Surrogate-model predictions

ML-r2SCAN gives Cd migration by the interstitial mechanism in InP [F-43m] (zinc-blende, charge 0) a migration barrier of 0.83 eV.
ML-HSE06 gives the P_{C}–Pd_{C} complex in 3C-SiC [F-43m] (remark: shallow levels aren't counted) an ε(2+/+) − Ev of 0.79 eV.
ML-predicted HSE06 predicts that Ti on Ga's site next to interstitial H in zinc-blende GaAs [F-43m] has an Eb (energy released on pairing) for Ti_{Ga}[+] + H_{i}[+] → (Ti_{Ga}–H_{i})[2+] of -0.18 eV.
ML-r2SCAN predicts that Sn_{i} migration in zinc-blende CdTe (charge state +4) has a migration barrier of 1.34 eV.
estimated HSE06 gives the Ga_{Al}–Sn_{Al} complex in α-Al2O3 [R-3c] an Eb (energy released on pairing) for p-type limit, EF = Ev of -0.13 eV.
surrogate HSE06 predicts that the Nb_{Hf}–Na_{i} complex in baddeleyite-type HfO2 (remark: shallow levels aren't counted) has an Ec − ε(2+/+) of 2.2 eV.
ML-predicted r2SCAN predicts that diffusion of Si-site Bi via Si vacancies in fluorite-type NiSi2 has a migration barrier of 2.04 eV.
surrogate r2SCAN gives Cr_{i} migration in diamond-cubic Si (charge state 0) a migration barrier of 0.96 eV.
ML-HSE06 gives the N_{C}–Te_{C} complex in cubic diamond (C) an Eb (energy released on pairing) for N_{C}[-] + Te_{C}[0] → (N_{C}–Te_{C})[-] of 2.86 eV.
surrogate HSE06 predicts that the Ga_{Ge}–Zn_{Ge} complex in Ge-I (remark: shallow levels aren't counted) has an ε(-/2-) − Ev of 0.27 eV.
estimated HSE06 gives the Ag_{Sr}–C_{i} complex in tetragonal TiSrO3 an Eb (energy released on pairing) for Ag_{Sr}[-] + C_{i}[4+] → (Ag_{Sr}–C_{i})[3+] of 1.3 eV.
ML-predicted HSE06 predicts that Cd on Hf's site next to Zr on Hf's site in HfZrO4 [Pc] (an ordered alloy) (remark: shallow levels aren't counted) has an ε(3-/4-) − Ev of 5.55 eV.